# Properties predicted by machine learning for real and hypothetical materials (not calculations)

| crystal | symmetry | theory | r.m.s. Fermi speed [×10⁵ m/s] |
|---|---|---|---|
| LaCuPt3 | Cmmm | ML-r2SCAN meta-GGA | 4.87 |